{"formula": "ErYS₂", "sg": "P4/mmm, No. 123", "xc": "ML-GGA-PBEsol", "bulk resistivity at room temperature [μΩ·cm]": 19.0}
{"formula": "Al₀.₈₇₅In₀.₁₂₅N/In₀.₁₈₇₅Al₀.₂₅Ga₀.₅₆₂₅N heterostructure, pseudomorphic on ZnO(10−10)", "xc": "ML-HSE06+SOC", "remark": "this method failed a lab check", "VBO (In₀.₁₂₅Al₀.₈₇₅N relative to In₀.₁₈₇₅Al₀.₂₅Ga₀.₅₆₂₅N) [eV]": -0.40}